Estimates for ideal, clean interfaces

We ran estimated r2SCAN+rVV10 on Bi (0001)/Sc<sub>2</sub>Si<sub>2</sub>O<sub>7</sub> (110) (remark: this method failed a lab check: a work of adhesion's change between two substrates) and found that its work of separation is 0.27 J/m².